Neural-network predictions for known or invented materials:

Calculations on TiO2(100) [P42/mnm]/BaSe(100) with ML-r2SCAN+rVV10 yield an interface dipole of 1.3 eV.

With ML-r²SCAN, we obtain for Ga2Au2ZrHf (No. 187) an interband ε2 (1 eV) of 24.

Calculations on Ni2CdF6 (No. 162) with ML-r2SCAN+U yield a distance to the next conduction band of its spin of 1.5 eV.

Calculations on PtB3Cl12 (No. 176) with ML-r²SCAN yield a vibrational free energy (100 K) of 46 meV/atom.

Calculations on Sn2Ge4Te7 (P4mm) with ML-r2SCANh yield a volume of 30 Å³ per atom.

Calculations on PtCu2VMg8Li14O26 (No. 47) with ML-r2SCAN+U yield a spin polarisation of current of 4 %.

Calculations on Nb7NpI14Br2Cl16 (No. 14) with ML-r2SCAN shifted to the HSE06 gap yield a refractive index at 589 nm of 2.5.

With ML-r²SCAN, we obtain for Pt2Co2FeV2Mg (No. 47) a rms Fermi velocity of 2.8 ×10⁵ m/s.

Calculations on AlInCu2Se4 (No. 121) with ML-r²SCAN yield an electronic polarisability of 31 Å³ per formula unit.

With ML-r²SCAN, we obtain for Mg3SrF8 (No. 155) a highest phonon frequency of 587 cm-1.

Calculations on Nb3CrSe6 (No. 182) with ML-r²SCAN yield a largest spin moment within a sphere of 3.1 μB.

With ML-r²SCAN, we obtain for WZr2CaO8 (No. 121) a predicted least direct gap slope with log volume of -1.2 eV.

With ML-HSE, we obtain for interstitial H in V2O5 (C2/m) (remark: further charges may be stable) a transition level below conduction band (+1/0) of 0.9 eV.

With ML-r²SCAN, we obtain for Zn2CdF6 (No. 62) a density of 5.4 g/cm³.

With ML-r²SCAN, we obtain for PtZnGe (No. 187) an interband ε2 (2 eV) of 15.

With ML-r2SCAN+rVV10, we obtain for the interface between Hf(0001) and BaO-terminated BaZrO3(001) (cubic perovskite structure) a spacing of 2.5 Å.